Estimates for ideal, clean interfaces

| Crystal | Method | Remark | Result |
|---|---|---|---|
| Sr(001)/rock salt-structured ZrN(001) | estimated r2SCAN+rVV10 | this method has passed no lab check, and failed one on pairs that react | interface separation energy 0.93 J m-2 |
| Sm(0001) (P63/mmc)/LaCu2(10-10) (P6/mmm) | estimated r2SCAN+rVV10 | - | work of separation per unit area 2.55 J m-2 |
| W2C(101) (Pbcn)/TaSe3(10-1) (P21/m) | estimated r2SCAN+rVV10 | - | work of separation per unit area 1.82 J m-2 |
| NaF(100) (Fm-3m)/SrCO3(101) (Pnma) | estimated r2SCAN+rVV10 | - | work of separation per unit area 0.33 J m-2 |
| FeSn(0001) (P6/mmm)/SrTiO3(100) (Pm-3m) | estimated r2SCAN+rVV10 | this method failed a lab check: work of separation | work of separation per unit area 1.49 J m-2 |
| NbSi2(0001) (P6222)/CuAu(001) (P4/mmm) | estimated r2SCAN+rVV10 | - | work of separation per unit area 3.58 J m-2 |
| K(111) (Im-3m)/MgCu2(111) (Fd-3m) | estimated r2SCAN+rVV10 | - | work of separation per unit area 1.14 J m-2 |
| NbTe2(20-1) (C2/m)/Ir(111) (Fm-3m) | estimated r2SCAN+rVV10 | - | work of separation per unit area 1.67 J m-2 |
| Pnma Cd2GeAs4(001) on R-3m BaTiF6(01-12) | estimated r2SCAN+rVV10 | - | work of separation per unit area 0.25 J m-2 |
| La(111)/Mn5Si3-structured Ti5Si3(10−10) | estimated r2SCAN+rVV10 | this method has passed no lab check, and failed one on pairs that react | interface separation energy 2.7 J m-2 |
| Fm-3m Ag(111) on Cmcm ZrGe2(021) | estimated r2SCAN+rVV10 | - | work of separation per unit area 1.81 J m-2 |
| Pnma SrNbO3(010) on Fm-3m Pt(100) | estimated r2SCAN+rVV10 | - | work of separation per unit area 3.61 J m-2 |